These calculated values have been blurred a little, so none is exact

{"formula": "antiferrodistortive SrTiO₃", "case": "Na-Nb pair (Na_Sr–Nb_Ti)", "xc": "approximate HSE", "remark": "sensitive to the host's soft mode; the perfect host can distort, which the reference lacks", "binding energy E_b for (Na_Sr-Nb_Ti)× from Na_Sr′ + Nb_Ti• (> 0 is attractive) [eV]": -0.04}
{"formula": "bixbyite In₂O₃", "sg": "Ia3̄", "case": "Zr-Zr pair (Zr_In–Zr_In)", "xc": "approximate HSE", "binding energy E_b for n-type limit, E_F = E_c (> 0 is attractive) [eV]": -0.4}
{"formula": "α-Al2O3", "sg": "R-3c", "case": "Hf on Al's site next to a vacancy of Al", "xc": "approximate HSE", "remark": "the host may rearrange around v_Al(+1); v_Al can rearrange into a lower defect", "binding energy E_b for (Hf_Al-Va_Al)•• from Hf_Al• + Va_Al• (> 0 is attractive) [eV]": 0.52}
{"formula": "GaAs", "case": "O-vacancy pair (O_As–Va_Ga)", "xc": "approximate HSE", "remark": "v_Ga can rearrange into a lower defect", "binding energy E_b for (O_As-Va_Ga)′′ from O_As• + Va_Ga′′′ (> 0 is attractive) [eV]": 2.03}
{"formula": "CaF₂", "sg": "Fm3̄m", "case": "Y-F pair (Y_Ca–Fᵢ)", "xc": "approximate HSE", "binding energy E_b for (Y_Ca-Fᵢ)• from Y_Ca• + Fᵢ× (> 0 is attractive) [eV]": 0.34}
{"formula": "o-HfO₂", "sg": "Pca2₁", "case": "Sc-Y pair (Sc_Hf–Y_Hf)", "xc": "approximate HSE", "binding energy E_b for (Sc_Hf-Y_Hf)′′ from Sc_Hf′ + Y_Hf′ (> 0 is attractive) [eV]": -0.42}
{"formula": "InP", "case": "Be-Mg pair (Be_In–Mg_In)", "xc": "approximate HSE", "binding energy E_b for (Be_In-Mg_In)′′ from Be_In′ + Mg_In′ (> 0 is attractive) [eV]": -0.78}
{"formula": "zinc-blende ZnSe", "sg": "F-43m", "case": "N on Se's site next to interstitial H", "xc": "approximate HSE", "binding energy E_b for (N_Se-Hᵢ)× from N_Se′ + Hᵢ• (> 0 is attractive) [eV]": 2.15}
{"formula": "monoclinic ZrO₂", "case": "C-Nb pair (C_O–Nb_Zr)", "xc": "approximate HSE", "binding energy E_b for E_F = E_v + E_g/2 (> 0 is attractive) [eV]": 0.04}
{"formula": "InGaZnO₄", "sg": "P2/m", "case": "Ga-Mg pair (Ga_Zn–Mg_Zn), alloy with ordered site occupancy", "xc": "approximate HSE", "binding energy E_b for p-type limit, E_F = E_v (> 0 is attractive) [eV]": -0.16}
{"formula": "Si", "case": "Zn-O pair (Zn_Si–Oᵢ)", "xc": "approximate HSE", "binding energy E_b for (Zn_Si-Oᵢ)× from Zn_Si× + Oᵢ× (> 0 is attractive) [eV]": 0.75}
{"formula": "AlN", "case": "Sc-Zr pair (Sc_Al–Zr_Al)", "xc": "approximate HSE", "binding energy E_b for (Sc_Al-Zr_Al)′ from Sc_Al× + Zr_Al′ (> 0 is attractive) [eV]": 0.36}
{"formula": "C", "sg": "Fd-3m", "case": "Ge on C's site next to Ge on C's site", "xc": "approximate HSE", "binding energy E_b for neutral defects (> 0 is attractive) [eV]": -2.9}
{"formula": "wurtzite ZnO", "sg": "P63mc", "case": "S on O's site next to a vacancy of Zn", "xc": "approximate HSE", "remark": "S_O–v_Zn(+4) can rearrange into a lower defect; S_O–v_Zn(+4) may not be converged; S_O–v_Zn can rearrange into a lower defect; the host may rearrange around S_O(+2)", "binding energy E_b for (S_O-Va_Zn)•••• from S_O•• + Va_Zn• + h⁺ (> 0 is attractive) [eV]": 5.49}
{"formula": "hexagonal La₂O₃", "sg": "P3̄m1", "case": "Si-vacancy pair (Si_La–Va_O)", "xc": "approximate HSE", "binding energy E_b for Fermi level at the host's own trapped hole's level (> 0 is attractive) [eV]": 0.2}
{"formula": "ordered Hf₀.₅Zr₀.₅O₂", "sg": "Pc", "case": "F-Y pair (F_O–Y_Hf), alloy with ordered site occupancy", "xc": "approximate HSE", "binding energy E_b for (F_O-Y_Hf)× from F_O• + Y_Hf′ (> 0 is attractive) [eV]": 0.84}
{"formula": "tungstenite (WS₂)", "sg": "P6₃/mmc", "case": "Re-vacancy pair (Re_W–Va_W)", "xc": "approximate HSE", "remark": "the donor level of Re_W is probably too deep", "binding energy E_b for (Re_W-Va_W)′′ from Re_W× + Va_W′′ (> 0 is attractive) [eV]": 1.34}
{"formula": "AlAs", "case": "C-O pair (C_As–O_As)", "xc": "approximate HSE", "binding energy E_b for (C_As-O_As)× from C_As′ + O_As• (> 0 is attractive) [eV]": 0.47}
{"formula": "tetragonal rutile SnO₂", "case": "N-N pair (N_O–N_O)", "xc": "approximate HSE", "binding energy E_b for (N_O-N_O)•• from N_O× + N_O•• (> 0 is attractive) [eV]": 3.26}
{"formula": "monoclinic Ga₂O₃", "case": "Al-Ge pair (Al_Ga–Ge_Ga)", "xc": "approximate HSE", "binding energy E_b for neutral defects (> 0 is attractive) [eV]": -0.2}
{"formula": "GaN", "case": "F-Li pair (F_N–Li_Ga)", "xc": "approximate HSE", "binding energy E_b for (F_N-Li_Ga)× from F_N•• + Li_Ga′′ (> 0 is attractive) [eV]": 2.95}
{"formula": "quartz (SiO₂)", "sg": "P3₂21", "case": "B-Mg pair (B_Si–Mg_Si)", "xc": "approximate HSE", "remark": "the host may rearrange around Mg_Si(0)", "binding energy E_b for neutral defects (> 0 is attractive) [eV]": 3.68}
{"formula": "2H-WSe2", "sg": "P63/mmc", "case": "vacancy of Se next to a vacancy of W", "xc": "approximate HSE", "binding energy E_b for neutral defects (> 0 is attractive) [eV]": 2.15}
{"formula": "ZnTe", "case": "vacancy-vacancy pair (Va_Te–Va_Zn)", "xc": "approximate HSE", "remark": "v_Te can rearrange into a lower defect", "binding energy E_b for neutral defects (> 0 is attractive) [eV]": 3.06}
{"formula": "alpha-quartz GeO₂", "case": "vacancy-H pair (Va_Ge–Hᵢ)", "xc": "approximate HSE", "remark": "v_Ge–H_i can rearrange into a lower defect; v_Ge can rearrange into a lower defect", "binding energy E_b for (Va_Ge-Hᵢ)′ from Va_Ge′′ + Hᵢ• (> 0 is attractive) [eV]": 3.29}
{"formula": "MgO", "case": "B-Ti pair (B_Mg–Ti_Mg)", "xc": "approximate HSE", "remark": "B_Mg–Ti_Mg(-2) has rearranged away from the named sites; the host may rearrange around B_Mg–Ti_Mg(-2); some electrons of B_Mg–Ti_Mg(-2) may be the host's own; B_Mg–Ti_Mg can rearrange into a lower defect; some electrons of B_Mg(-2) may be the host's own", "binding energy E_b for (B_Mg-Ti_Mg)′′ from B_Mg′′ + Ti_Mg× (> 0 is attractive) [eV]": 1.02}
{"formula": "CuAu-I ordered In₀.₅Ga₀.₅As", "sg": "P4̄m2", "case": "Sn-Te pair (Sn_In–Te_As), alloy with ordered site occupancy", "xc": "approximate HSE", "binding energy E_b for E_F = E_v + E_g/2 (> 0 is attractive) [eV]": -0.29}
{"formula": "wurtzite BeO", "case": "Li-Li pair (Li_Be–Li_Be)", "xc": "approximate HSE", "binding energy E_b for (Li_Be-Li_Be)• from Li_Be× + Li_Be• (> 0 is attractive) [eV]": -0.1}
{"formula": "alpha-SnO", "sg": "P4/nmm", "case": "In on Sn's site next to K on Sn's site", "xc": "approximate HSE", "binding energy E_b for (In_Sn-K_Sn)× from In_Sn′ + K_Sn′ + 2 h⁺ (> 0 is attractive) [eV]": -0.17}
{"formula": "zinc-blende BN", "case": "Si-H pair (Si_B–Hᵢ)", "xc": "approximate HSE", "binding energy E_b for (Si_B-Hᵢ)•• from Si_B• + Hᵢ• (> 0 is attractive) [eV]": -0.72}
{"formula": "Cu₂O", "sg": "Pn3̄m", "case": "Na-vacancy pair (Na_Cu–Va_Cu)", "xc": "approximate HSE", "binding energy E_b for (Na_Cu-Va_Cu)′ from Na_Cu× + Va_Cu′ (> 0 is attractive) [eV]": 0.69}
{"formula": "anatase (TiO₂)", "case": "F-N pair (F_O–N_O)", "xc": "approximate HSE", "remark": "F_O–N_O(+6) has rearranged away from the named sites; F_O–N_O(+6) may not be converged", "binding energy E_b for (F_O-N_O)•••••• from F_O• + N_O••••• (> 0 is attractive) [eV]": -0.22}